Estimated by a model fitted to DFT

Task: estimate the ML-predicted HSE06 result for Mn occupying one Hf site and substitutional Y on the Hf site side by side in monoclinic HfO2 (remark: shallow levels aren't counted).
Answer: distance of the 0/-1 level below the conduction band 4.36 eV

Task: estimate the ML-estimated HSE06 result for the 1NN complex of substitutional As on the C site with a single Ag atom replacing C in 4H-SiC in P63mc (remark: shallow levels aren't counted).
Answer: charge transition level (-1/-2) below the conduction band minimum 0.77 eV

Task: estimate the ML-HSE06 result for the nearest-neighbour pair of a single Ge atom replacing Al and one N atom in an interstitial position in α-Al2O3 in R-3c (remark: shallow levels aren't counted).
Answer: location of ε(0/-2) above the valence band edge 5.92 eV